- P-43m Cu3NbSe4(110) on P63/mcm Mn5Ge3(0001): ML-r2SCAN+rVV10 (remark: this method failed a lab check) work of separation 1.49 J/m²
- cubic CoSi₂(111)/B1 LiF(100) interface, coincidence cell 2: ML-r2SCAN+rVV10 (remark: this method failed a lab check) work of separation 0.24 J/m²
- orthorhombic PtSi(011)/tetragonal CdZnTe₂(100) [zincblende (110)] interface, coincidence cell 3: ML-r2SCAN+rVV10 (remark: this method failed a lab check) work of separation 0.89 J/m²
- tetragonal Ti₅Te₄(100)/hexagonal Mn₅Ge₃(101̄0) interface: ML-r2SCAN+rVV10 (remark: this method failed a lab check) work of separation 1.12 J/m²
- zircon-type HfSiO₄(110)/cubic BaSnO₃(100) interface: ML-r2SCAN+rVV10 (remark: this method failed a lab check) work of separation 1.15 J/m²
- cubic YMg(111)/monoclinic Cu₂GeSe₃(010) interface: ML-r2SCAN+rVV10 (remark: this method failed a lab check) work of separation 3.13 J/m²
- cubic HoTl(111)/cubic Ir(111) interface: ML-r2SCAN+rVV10 (remark: this method failed a lab check) work of separation 3.78 J/m²
- body-centered cubic Na(100)/orthorhombic V₂B₃(111) interface: ML-r2SCAN+rVV10 (remark: this method failed a lab check) work of separation 1.32 J/m²
- B1 LiF(100)/antifluorite Ir₂P(100) interface: ML-r2SCAN+rVV10 (remark: this method failed a lab check) work of separation 0.84 J/m²
- body-centered cubic Li(100)/orthorhombic Ta₅B₆(010) interface: ML-r2SCAN+rVV10 (remark: this method failed a lab check) work of separation 2.60 J/m²
- tetragonal Hf₃Si₂(110)/rhombohedral NaYS₂(101̄1) interface: ML-r2SCAN+rVV10 (remark: this method failed a lab check) work of separation 1.58 J/m²
- cubic YN(100)/Ta₂As(101̄0) [P3̄1m] interface: ML-r2SCAN+rVV10 (remark: this method failed a lab check) work of separation 2.12 J/m²
- monoclinic NdS₂(100)/rhombohedral Al₄C₃(0001) interface: ML-r2SCAN+rVV10 (remark: this method failed a lab check) work of separation 0.52 J/m²
- rhombohedral NaScO₂(0001)/B2 TlCl(110) interface: ML-r2SCAN+rVV10 (remark: this method failed a lab check) work of separation 0.82 J/m²
- tetragonal VNi₃(112)/ε-Ni₃N(0001) interface: ML-r2SCAN+rVV10 (remark: this method failed a lab check) work of separation 5.24 J/m²
- MAX-phase V₂GaC(0001)/B1 MgO(100) interface: ML-r2SCAN+rVV10 (remark: this method failed a lab check) work of separation 0.97 J/m²
- orthorhombic SrZnO₂(001)/orthorhombic TaVO₅(100) interface: ML-r2SCAN+rVV10 (remark: this method failed a lab check) work of separation 1.28 J/m²
- P-3m1 CaMg2N2(0001) on P-4m2 InGaAs2(100) [zincblende (110)], fit 2: ML-r2SCAN+rVV10 (remark: this method failed a lab check) work of separation 0.71 J/m²
- cubic LaH₂(110)/hexagonal LiO(101̄0) interface: ML-r2SCAN+rVV10 (remark: this method failed a lab check) work of separation 4.10 J/m²
- orthorhombic Ru₄Si₃(001)/cubic AlAs(110) interface: ML-r2SCAN+rVV10 (remark: this method failed a lab check) work of separation 2.10 J/m²
- body-centered cubic Li(100)/orthorhombic InGaN₂(100) [wurtzite (11-20)] interface: ML-r2SCAN+rVV10 (remark: this method failed a lab check) work of separation 2.27 J/m²
- cubic ScNiSb(110)/hexagonal Tc(101̄0) interface: ML-r2SCAN+rVV10 (remark: this method failed a lab check) work of separation 3.41 J/m²
- orthorhombic Ti₉Se₂(010)/tetragonal HgCdTe₂(001) [zincblende (100)] interface: ML-r2SCAN+rVV10 (remark: this method failed a lab check) work of separation 1.29 J/m²
- monoclinic NbAs₂(001)/orthorhombic BeSiN₂(100) interface: ML-r2SCAN+rVV10 (remark: this method failed a lab check) work of separation 2.44 J/m²
- cubic YSb(100)/rhombohedral LiPb(112̄0) interface: ML-r2SCAN+rVV10 (remark: this method failed a lab check) work of separation 0.83 J/m²
- body-centered cubic Li(110)/hexagonal BeO(101̄0) interface: ML-r2SCAN+rVV10 (remark: this method failed a lab check) work of separation 0.79 J/m²
- Im-3m Na(100) on R-3m B(10-11): ML-r2SCAN+rVV10 (remark: this method failed a lab check) work of separation 1.71 J/m²
- trigonal SrZn₂P₂(0001)/corundum-type Cr₂O₃(0001) interface: ML-r2SCAN+rVV10 (remark: this method failed a lab check) work of separation 1.23 J/m²
- tetragonal Sr₂TiO₄(001)/spinel MgSc₂S₄(100) interface: ML-r2SCAN+rVV10 (remark: this method failed a lab check) work of separation 0.87 J/m²
- P-6m2 WC(10-10) on P63/mmc WS2(0001): ML-r2SCAN+rVV10 (remark: this method failed a lab check) work of separation 0.38 J/m²
- Fm-3m ZrO2(111) on P42/ncm HoBr(001): ML-r2SCAN+rVV10 (remark: this method failed a lab check) work of separation 0.44 J/m²
- orthorhombic RuAs₂(101)/B1 ThSe(100) interface, coincidence cell 2: ML-r2SCAN+rVV10 (remark: this method failed a lab check) work of separation 2.26 J/m²